Machine-learning estimates, not calculations

NdCd(110) (Pm-3m)/Ca3SnO(110) (Pm-3m) by ML-estimated r2SCAN+rVV10 (remark: this method failed a lab check: work of separation) → ideal work of separation (W_sep) 1.1 J/m2
Mo2N(101) (I4_1/amd)/WC(10-10) (P-6m2) by ML-estimated r2SCAN+rVV10 → ideal work of separation (W_sep) 5.4 J/m2
Mg2PN3(100) (Cmc2_1)/RuGa2(001) (Fddd) by ML-estimated r2SCAN+rVV10 → ideal work of separation (W_sep) 1.2 J/m2
SrZrN2(10-14) (R-3m)/CdUO4(010) (Cmmm) by ML-estimated r2SCAN+rVV10 → ideal work of separation (W_sep) 1.2 J/m2
ScTe(10-13) (P6_3/mmc)/Pt2Si(101) (I4/mmm) by ML-estimated r2SCAN+rVV10 → ideal work of separation (W_sep) 2.7 J/m2
TlBr(100) (Pm-3m)/PrOI(001) (P4/nmm) by ML-estimated r2SCAN+rVV10 → ideal work of separation (W_sep) 0.2 J/m2
Hf(0001) (P6_3/mmc)/Co2FeAl(100) (Fm-3m) by ML-estimated r2SCAN+rVV10 → ideal work of separation (W_sep) 5.5 J/m2
Ibam SiSe2(010) on F-43m CuI(100) by ML-estimated r2SCAN+rVV10 → ideal work of separation (W_sep) 0.4 J/m2
Ce(111)/Hf-terminated SrHfO3(010) (orthorhombic perovskite type) interface by ML-estimated r2SCAN+rVV10 (remark: this method failed a lab check: a work of adhesion's change between two substrates) → separation work 1.8 J/m2
Cu(100) (Fm-3m)/MgAg(111) (Pm-3m) by ML-estimated r2SCAN+rVV10 → ideal work of separation (W_sep) 2.4 J/m2
Hf3AlN(010) (Cmcm)/CaCN2(01-12) (R-3m) by ML-estimated r2SCAN+rVV10 (remark: this method failed a lab check: work of separation) → ideal work of separation (W_sep) 1.3 J/m2
LiGa(111) (Fd-3m)/Pt3Si(11-1) (C2/m) by ML-estimated r2SCAN+rVV10 → ideal work of separation (W_sep) 2.4 J/m2
GaP(111)A (F-43m)/Si3N4(0001) (P6_3/m) by ML-estimated r2SCAN+rVV10 → ideal work of separation (W_sep) 2.3 J/m2
ZrS2(0001) (P-3m1)/CaUO4(01-12) (R-3m) by ML-estimated r2SCAN+rVV10 → ideal work of separation (W_sep) 0.3 J/m2
Fm-3m LaN(100) on I4/m Ba2CaWO6(110) by ML-estimated r2SCAN+rVV10 → ideal work of separation (W_sep) 1.3 J/m2
CaS(100) (Fm-3m)/RbSmSe2(10-14) (R-3m) by ML-estimated r2SCAN+rVV10 → ideal work of separation (W_sep) 0.5 J/m2